Estimates from a network trained on simulations for materials that may not exist

When rhombohedral Sr6NbV2Sn5Sb10 (space group R-3m, no. 166) is calculated with ML-DFT (r2SCAN), the L* (CIELAB colour) is 73.4.
When monoclinic La3SbCCl3 (space group P21/m, no. 11) is calculated with ML-DFT (r2SCAN), the electrical resistivity times electron MFP is 72 ×10⁻¹⁶ Ω m².
When monoclinic CaMo5O8 (space group P21/c, no. 14) is calculated with ML-DFT (r2SCAN), the hole polaron binding energy is 103 meV.
We ran ML-r2SCAN+rVV10 on monoclinic TlSnBrF2 (space group Cm, no. 8) and found that its valence-band separation E_v1 − E_v2 is 0.679 eV.
We ran ML-r2SCAN+U on tetragonal Ac4Ni3O10 (space group I4/mmm, no. 139) and found that its B/G ratio is 1.95.
We ran ML-r2SCAN shifted to the HSE06 gap on monoclinic Ba9Sr3I4O28 (space group Cm, no. 8) and found that its predicted absorption edge offset above E_g is 0.583 eV.
When CdCo(TeCN)4 (space group I-4) is calculated with ML-DFT (r2SCAN), the Young's modulus is 10.8 GPa.
When Cr2Se3As3 (space group I4/mmm) is calculated with ML-DFT (r2SCAN), the cohesive energy per atom is 3.24 eV atom⁻¹.